Task: estimate the ML-DFT-r2SCAN result for the hexagonal Y5Zn3(0001) surface in P6_3/mcm, No. 193.
Answer: WF 2.88 eV

Task: estimate the ML-r²SCAN+rVV10 result for NaCl (100) (Fm-3m) on BaSnO3 (100) (Pm-3m) (remark: this method failed a lab check).
Answer: work of separation W_sep 0.94 J/m2

Task: estimate the ML-r²SCAN+rVV10 with HSE06 band edges result for monolayer Sb2Te3 on Bi(01-12) (remark: this method failed a lab check).
Answer: electron barrier height -0.15 eV

Q: What does ML-r²SCAN and PBEsol+U give for CrTiVS4 in Cm?
A: The static εr is 19.6.

Task: estimate the ML-DFT-r2SCAN result for the tetragonal Hf8Pd(112) surface in I4/mmm, No. 139.
Answer: WF 3.63 eV

Q: What does ML-DFT-r2SCAN give for Mo alloyed with Ca (T = 550 K)?
A: The free energy of grain boundary segregation is -1.49 eV.

Q: What does ML-r²SCAN+rVV10 give for rhombohedral Na2Tm2SeS3 in R-3m, No. 166?
A: The CBM effective mass is 0.52 m₀.

Task: estimate the ML-r²SCAN+rVV10 result for orthorhombic Ba3SrTi4Sb2Te11 in Fmm2, No. 42.
Answer: bulk elastic modulus 43.3 GPa

Task: estimate the ML-DFT-r2SCAN result for TiCuAg2 in P4/nmm.
Answer: formation energy per atom -0.01 eV/atom

Task: estimate the ML-r²SCAN+rVV10 result for Pd (111) deposited on SrVO3 (110) (remark: this method failed a lab check).
Answer: work of separation W_sep 1.25 J/m2

Q: What does ML-DFT-r2SCAN give for a dilute Nb impurity in cubic Zr in Pm-3n, No. 223?
A: The impurity solution energy relative to its pure element is 0.54 eV.

Task: estimate the ML-r²SCAN with HSE06 band edges result for F vacancy in AlF3 in Cmcm (remark: further charges may be stable).
Answer: (0/-1) acceptor level above the valence band 7.97 eV